Estimated by a model fitted to DFT

Calculations on vanadium diffusing interstitially in monoclinic HfO2 (net charge +5) with ML-estimated DFT-r2SCAN yield a migration barrier of 2.14 eV.

Calculations on the I–S complex (I_N–S_N) in wurtzite GaN [P63mc, hexagonal] with ML-DFT-HSE06 yield a binding energy of the complex (Fermi level at the valence band maximum, isolated defects minus complex) of -0.75 eV.